# Output of a DFT surrogate for known or invented materials

ML-r2SCAN+rVV10 gives amorphous (SnO2)0.395(Al2O3)0.184(In2O3)0.177(HfO2)0.245 (remark: a learned potential made the glass) a dens. of 6.5 g/cm3.
ML-r2SCAN+rVV10 predicts that amorphous Al0.64B0.21Si0.15O1.287N0.192 (remark: a learned potential made the glass) has a dens. of 2.8 g/cm3.
ML-r2SCAN predicts that amorphous Fe67Si13B20 (remark: a learned potential made the glass) has a dens. of 6.9 g/cm3.
ML-r2SCAN+rVV10 predicts that amorphous Al77Pd23 oxide (remark: a learned potential made the glass) has a dens. of 4.0 g/cm3.
ML-r2SCAN+rVV10 gives amorphous (SiO2)0.851(Al2O3)0.064(GeO2)0.085 (remark: a learned potential made the glass) a dens. of 2.4 g/cm3.
ML-r2SCAN+rVV10 gives amorphous (HfO2)0.811(Ta2O5)0.111(SiO2)0.078 (remark: a learned potential made the glass) a dens. of 8.6 g/cm3.
ML-r2SCAN+rVV10 gives amorphous S67Si23Ga10 oxide (remark: a learned potential made the glass) a dens. of 2.8 g/cm3.
ML-r2SCAN+rVV10 gives amorphous (Y2O3)0.525(Al2O3)0.169(ZrO2)0.305 (remark: a learned potential made the glass) a dens. of 4.9 g/cm3.
ML-r2SCAN+rVV10 gives amorphous (WO3)0.538(Y2O3)0.17(HfO2)0.292 (remark: a learned potential made the glass) a dens. of 6.5 g/cm3.
ML-r2SCAN+rVV10 predicts that amorphous (Ta2O5)0.418(TiO2)0.468(SiO2)0.113 (remark: a learned potential made the glass) has a dens. of 6.2 g/cm3.
ML-r2SCAN+rVV10 predicts that amorphous Se54Te46 (remark: a learned potential made the glass) has a dens. of 5.1 g/cm3.
ML-r2SCAN+rVV10 predicts that amorphous Zr28As36Sb31S5 (remark: a learned potential made the glass) has a dens. of 6.0 g/cm3.
ML-r2SCAN+rVV10 predicts that amorphous (Ta2O5)0.408(SiO2)0.451(ZrO2)0.141 (remark: a learned potential made the glass) has a dens. of 5.7 g/cm3.
ML-r2SCAN+rVV10 predicts that amorphous Bi82Si12Sn6 oxide (remark: a learned potential made the glass) has a dens. of 7.8 g/cm3.
ML-r2SCAN+rVV10 predicts that amorphous 66.7SnO₂·19.3In₂O₃·10Ga₂O₃·4Al₂O₃ (remark: a learned potential made the glass) has a dens. of 6.4 g/cm3.
ML-r2SCAN predicts that amorphous Ge81B19 (remark: a learned potential made the glass) has a dens. of 5.2 g/cm3.
ML-r2SCAN+rVV10 gives amorphous Ge43Sb31Sn26 oxide (remark: a learned potential made the glass) a dens. of 5.2 g/cm3.
ML-r2SCAN+rVV10 predicts that amorphous (WO3)0.87(Al2O3)0.13 (remark: a learned potential made the glass) has a dens. of 5.0 g/cm3.
ML-r2SCAN+rVV10 gives amorphous (SiO2)0.513(ZrO2)0.44(Ta2O5)0.047 (remark: a learned potential made the glass) a dens. of 4.0 g/cm3.
ML-r2SCAN+rVV10 predicts that amorphous Ge29Te13Se33S25 (remark: a learned potential made the glass) has a dens. of 3.9 g/cm3.
ML-r2SCAN+rVV10 gives amorphous N51Si49 oxide (remark: a learned potential made the glass) a dens. of 2.8 g/cm3.
ML-r2SCAN+rVV10 predicts that amorphous Hf59Y26Al15 oxynitride with 20% N (remark: a learned potential made the glass) has a dens. of 7.7 g/cm3.
ML-r2SCAN+rVV10 gives amorphous Ta20As44Se36 (remark: a learned potential made the glass) a dens. of 6.2 g/cm3.
ML-r2SCAN+rVV10 gives amorphous Si0.97Ca0.03O0.504N0.978 (remark: a learned potential made the glass) a dens. of 2.9 g/cm3.
ML-r2SCAN+rVV10 gives amorphous (Y2O3)0.333(Al2O3)0.254(TiO2)0.222(SiO2)0.19 (remark: a learned potential made the glass) a dens. of 4.1 g/cm3.
ML-r2SCAN+rVV10 gives amorphous (Ta2O5)0.492(TiO2)0.387(Bi2O3)0.121 (remark: a learned potential made the glass) a dens. of 7.1 g/cm3.
ML-r2SCAN+rVV10 gives amorphous Zr0.81B0.19O0.762N0.762 (remark: a learned potential made the glass) a dens. of 5.2 g/cm3.
ML-r2SCAN+rVV10 gives amorphous Ta87Al13 oxynitride with 14% N (remark: a learned potential made the glass) a dens. of 7.6 g/cm3.
ML-r2SCAN+rVV10 predicts that amorphous Sn3Si17Sb68S12 (remark: a learned potential made the glass) has a dens. of 5.3 g/cm3.
ML-r2SCAN+rVV10 predicts that amorphous (HfO2)0.551(Ta2O5)0.232(Al2O3)0.217 (remark: a learned potential made the glass) has a dens. of 7.4 g/cm3.
ML-r2SCAN gives amorphous Fe56Co44 (remark: a learned potential made the glass) a dens. of 8.1 g/cm3.
ML-r2SCAN predicts that amorphous Fe62B21Te17 (remark: a learned potential made the glass) has a dens. of 7.0 g/cm3.